monolayer α-In2Se3 (octahedral In down) on MoSi2(110) / ML-r2SCAN+rVV10 with HSE06 band edges (remark: this method failed a lab check) / n-SBH: -0.52 eV
Re(10$\bar{1}$0)/single-layer HfSe$_{2}$ contact / ML-r2SCAN+rVV10 / unrelaxed work of separation W$_{sep}$: 1.58 J m⁻²
TiN(001) on YVO4(100) (zircon structure) / ML-r2SCAN+rVV10 with HSE06 band edges / n-SBH: 0.15 eV
amorphous Si61Al39 oxynitride with 37% N / an ML model of a learned potential / specific mass: 2.76 g/cm3
La4Y12Zn8Ag3Ir9 (space group Cm) / ML-r2SCAN meta-GGA / electron-phonon resistivity at 300 K: 108 μΩ-cm
LiB$_{13}$C$_{2}$ (space group Cccm) / ML-r2SCAN meta-GGA / r2SCAN electronic dielectric constant: 6.67
Zn2In (space group Pnma), (112) surface / ML-r2SCAN meta-GGA / surface energy γ: 0.50 J m⁻²
BaAu$_{4}$Bi$_{2}$ (space group I4/mmm) / ML-r2SCAN meta-GGA / electron-phonon resistivity at 300 K: 44.6 μΩ-cm